Surrogate-model predictions

At the ML-estimated r2SCAN+rVV10 level, Fm-3m TbTe(100) on Fm-3m PrH2(110) shows a work of separation of 1 J/m².

According to ML-estimated r2SCAN+rVV10, Sn(100) on YB2(10−11) (aluminium diboride structure) (remark: this method has passed no lab check, and failed one on pairs that react) has a work of separation of 1.9 J/m².

According to ML-estimated r2SCAN+rVV10, Ta2Te3 (20-1) on top of PdSi (101) has a work of separation of 0.8 J/m².

According to ML-estimated r2SCAN+rVV10, KSmS2 (0001) on top of MgCl2 (0001) has a work of separation of 0.2 J/m².

At the ML-estimated r2SCAN+rVV10 level, Pd3Te2 (110) on top of ZrTe5 (010) shows a work of separation of 0.6 J/m².

At the ML-estimated r2SCAN+rVV10 level, SrHCl (001) on top of CsGeI3 (11-20) shows a work of separation of 0.2 J/m².

At the ML-estimated r2SCAN+rVV10 level, VIr3 (111) on top of TiB2 (0001) shows a work of separation of 6.4 J/m².

According to ML-estimated r2SCAN+rVV10, Mo2GaC (0001) on top of CaZn2As2 (10-11) (remark: this method failed a lab check: work of separation) has a work of separation of 2.4 J/m².

According to ML-estimated r2SCAN+rVV10, tetragonal YSi2 (001) on top of ScSb (100) has a work of separation of 1 J/m².

At the ML-estimated r2SCAN+rVV10 level, Pnma Ir2Si(001) on C2/m As2Te3(100) (remark: this method failed a lab check: work of separation) shows a work of separation of 1.6 J/m².

At the ML-estimated r2SCAN+rVV10 level, Ca2Sn (001) on top of Ca2ZnN2 (001) shows a work of separation of 0.9 J/m².

According to ML-estimated r2SCAN+rVV10, Gd2Sn2O7 (110) on top of NaO (10-10) has a work of separation of 1.3 J/m².

At the ML-estimated r2SCAN+rVV10 level, PtAs2 (110) on top of CsICl2 (01-12) shows a work of separation of 0.8 J/m².

At the ML-estimated r2SCAN+rVV10 level, Nb3B4 (001) on top of Ti5Si3 (10-11) shows a work of separation of 4.7 J/m².

At the ML-estimated r2SCAN+rVV10 level, TaB2 (10-11) on top of LaPb3 (110) shows a work of separation of 1.7 J/m².

According to ML-estimated r2SCAN+rVV10, Hf2Si (101) on top of CoSn2 (101) has a work of separation of 2.9 J/m².

According to ML-estimated r2SCAN+rVV10, BaMoO3 (100) on top of Ir2P (110) has a work of separation of 2.1 J/m².

According to ML-estimated r2SCAN+rVV10, Au (001) in contact with ZrO2 (100) (polar orthorhombic hafnia type) (remark: this method failed a lab check: a work of adhesion's change between two substrates) has a work of separation of 0.7 J/m².

At the ML-estimated r2SCAN+rVV10 level, R-3m SmSI(0001) on I41/a SrZnF4(001) shows a work of separation of 0.3 J/m².

At the ML-estimated r2SCAN+rVV10 level, Pb (001) in contact with rock salt-type TiN (110) (remark: this method has passed no lab check, and failed one on pairs that react) shows a work of separation of 1.3 J/m².

According to ML-estimated r2SCAN+rVV10, Ta (110) on top of Sc2C (0001) has a work of separation of 3.2 J/m².

According to ML-estimated r2SCAN+rVV10, Cu(111) on TiSi2(010) (C49 structure) (remark: this method has passed no lab check, and failed one on pairs that react) has a work of separation of 3.1 J/m².

According to ML-estimated r2SCAN+rVV10, Nb2Se9 (010) on top of CdSiAs2 (101) has a work of separation of 0.5 J/m².

According to ML-estimated r2SCAN+rVV10, NbIr (100) on top of BiFeO3 (11-20) (remark: this method failed a lab check: work of separation) has a work of separation of 3.9 J/m².

According to ML-estimated r2SCAN+rVV10, KAs (001) on top of RbCl (100) has a work of separation of 0.3 J/m².

According to ML-estimated r2SCAN+rVV10, CaSO4 (100) on top of HfS2 (0001) has a work of separation of 0.3 J/m².

At the ML-estimated r2SCAN+rVV10 level, IrO2 (110) on top of Nb5B6 (010) shows a work of separation of 5.1 J/m².

According to ML-estimated r2SCAN+rVV10, W2B (101) on top of Co2Si (101) has a work of separation of 5.7 J/m².

At the ML-estimated r2SCAN+rVV10 level, IrO2 (110) on top of BeO2H2 (001) (remark: this method failed a lab check: work of separation) shows a work of separation of 1.3 J/m².

At the ML-estimated r2SCAN+rVV10 level, Ni(111) on SiO2(100) (rutile structure) (remark: this method failed a lab check: a work of adhesion's change between two substrates) shows a work of separation of 0.6 J/m².

According to ML-estimated r2SCAN+rVV10, SrHg (111) on top of V (110) has a work of separation of 2.1 J/m².

At the ML-estimated r2SCAN+rVV10 level, Pt (001) in contact with Mn5Si3-type Ti5Si3 (10−10) (remark: this method has passed no lab check, and failed one on pairs that react) shows a work of separation of 5.5 J/m².